Formula, Symmetry, Functional, Interband ε2 (2 eV)
Zn₆Au₂As₅, No. 139, ML-r2SCAN, 14
AlNi₅Ca, No. 166, ML-r2SCAN, 19
Al₃CoNb₂, No. 194, ML-r2SCAN, 22
Cu₄Pa₄La₂Se₁₂O, No. 4, ML-r2SCAN, 5.0
Al₂CrTi₃, No. 65, ML-r2SCAN, 30
Co₃Ga₂Zn₄, No. 55, ML-r2SCAN, 20
SnTi₆Te₃S₂, No. 12, ML-r2SCAN+rVV10, 15
Be₂Sc₈Y₃BaB₆, No. 99, ML-r2SCAN, 14
Ba3Pd4In7, C2/m, ML-r2SCAN, 16
InPdHo, No. 189, ML-r2SCAN, 17
Y2GaMn2, P4/mbm, ML-r2SCAN, 16
Co15IrBP15, Cm, ML-r2SCAN, 20
Ir₄GeSi₃, No. 6, ML-r2SCAN, 8
Fe₁₀Ta₃Sc₅Sb₂O₅, No. 160, ML-r2SCAN, 19
InAg₂Ca₅, No. 140, ML-r2SCAN, 9
Ga₆InPt₅, No. 65, ML-r2SCAN, 16
LaSrRh2, P2/m, ML-r2SCAN, 17
Rh₂Mg₃Ca₄, No. 10, ML-r2SCAN, 9
Rh₂₀Ru₃Fe₃GaSc₂, No. 107, ML-r2SCAN, 36
Au₃Mo₃Bi, No. 139, ML-r2SCAN, 29
RuAuPtBa₂, No. 11, ML-r2SCAN, 13
Sc2CoZn, P4/mmm, ML-r2SCAN, 13
CaCr4Si6, I-42m, ML-r2SCAN, 19
Zn₄Pt₅Mg, No. 123, ML-r2SCAN, 14